Estimates for ideal, clean interfaces

We ran estimated r2SCAN+rVV10 on the hexagonal CoSn (10-10)/hexagonal BeO (10-10) interface (remark: this method failed a lab check: work of separation) and found that its work of separation per unit area is 1.06 J/m2.